These calculated values have been blurred a little, so none is exact.

If approximate hybrid DFT (HSE06) is used for the (V_Zn + V_Zn) complex in sphalerite (zinc sulfide) (remark: v_Zn–v_Zn can rearrange into a lower defect), the resulting metastable Ec − ε(2−/−) is about 2.46 eV.
If approximate hybrid DFT (HSE06) is used for the (N_O + H_i) complex in rhombohedral lanthanum aluminate, the resulting metastable Ec − ε(0/+) is 4.91 eV.
In approximate hybrid DFT (HSE06), the metastable Ec − ε(0/+) associated with the S_O defect in bixbyite indium oxide is about 2.20 eV.
The approximate hybrid DFT (HSE06) value of the metastable Ec − ε(−/0) for the (Al_Y + Si_Y) complex in cubic yttrium oxide is about 1.15 eV.
For the (Be_Ga + F_N) complex in wurtzite gallium nitride, approximate hybrid DFT (HSE06) gives the metastable Ec − ε(−/0) as 0.47 eV.
Based on approximate hybrid DFT (HSE06), the metastable Ec − ε(−/0) for the H_i defect in zinc-blende gallium phosphide (#216) is estimated at 1.36 eV.
What does approximate hybrid DFT (HSE06) give for the metastable Ec − ε(2−/−) of the (Ti_Hf + O_i) complex in ferroelectric orthorhombic hafnium oxide? about 4.37 eV.
For a system consisting of the (P_Si + V_Zr) complex in zircon-type ZrSiO4 (remark: P_Si–v_Zr can rearrange into a lower defect), the approximate hybrid DFT (HSE06) metastable Ec − ε(3−/2−) is about 5.4 eV.
[approximate hybrid DFT (HSE06)] The metastable Ec − ε(+/2+) for the (C_P + Mg_In) complex in zinc-blende indium phosphide (remark: the host may rearrange around C_P–Mg_In(+2)) is 1.24 eV.
For the metastable Ec − ε(+/2+) of Al on Y's site next to N on O's site in cubic Y2O3 (Ia-3), approximate hybrid DFT (HSE06) yields 3.3 eV.
The approximate hybrid DFT (HSE06) prediction for the metastable Ec − ε(−/0) of N on Se's site next to a vacancy of Se in zinc-blende ZnSe (F-43m) is 1.34 eV.
